Q: What does ML-r²SCAN give for Pd4RhV (P2/m, monoclinic)?
A: The cohesive energy with spin-orbit coupling is 4.58 eV/atom.

Q: What does ML-r²SCAN give for Al4Fe4Ir3Ru3Tc (P2/m, monoclinic)?
A: The lowest plasmon is 21.6 eV.

Task: estimate the ML-r²SCAN result for GaTaZr (C2/c, monoclinic).
Answer: reflectance (550 nm) 50.0 %

Task: estimate the ML-r²SCAN result for Ba4Bi6CaGe2Mg (P4/nmm, tetragonal).
Answer: reflectance (550 nm) 39.2 %

Task: estimate the ML-r²SCAN result for Cu2ErFeO7Sr2 (Ima2, orthorhombic).
Answer: universal anisotropy index 0.229

Task: estimate the ML-r²SCAN result for B6NbTi2 (P6/mmm, hexagonal).
Answer: hydrostatic bulk modulus 268 GPa

Task: estimate the ML-r²SCAN result for Hf2Pt9V (P4/mmm, tetragonal).
Answer: resistivity times mean free path along best axis 23.3 ×10⁻¹⁶ Ω m²

Task: estimate the ML-r2SCAN+U result for MnO8Sb2Sr (C2/m, monoclinic).
Answer: elastic constant (C33) 148 GPa

Q: What does ML-r2SCAN with spin–orbit coupling give for AgS7SiY3 (P63, hexagonal)?
A: The r2SCAN gap with the coupling is 2.25 eV.

Task: estimate the ML-r²SCAN result for ZrSiPtIn (I-4m2).
Answer: reflectance (550 nm) 51.9 %

Q: What does ML-r²SCAN give for AuC2ZnZr4 (P-6m2, hexagonal)?
A: The reflectance (dip in reflectance) is 36.3 %.

Q: What does ML-r2SCAN with HSE06 band edges give for interstitial H in Ba2Ge (Pnma) (in the growth that favours it most) (remark: further charges may be stable)?
A: The formation energy with Fermi level at valence band top (charge +1) is 0.35 eV.

Q: What does ML-r2SCAN+rVV10 give for LaSnSe3 (P-31m)?
A: The predicted band gap with spin-orbit coupling is 0.41 eV.

Task: estimate the ML-r²SCAN result for the neutral oxygen vacancy in CeO4Ti (I41/a, tetragonal).
Answer: change of the net moment by a vacancy 1.401 μB

Q: What does ML-r²SCAN give for Hf3RhZn2 (P4/mmm, tetragonal)?
A: The hydrostatic bulk modulus is 145 GPa.

Q: What does ML-r²SCAN give for the neutral gold vacancy in Al7Au9Pd6Sr (P3m1, trigonal)?
A: The change of the net moment by a vacancy is 0.000 μB.